intermetallic SnFeNi2 (space group P4/mmm) by ML-r²SCAN -> Drude plasma frequency 3.39 eV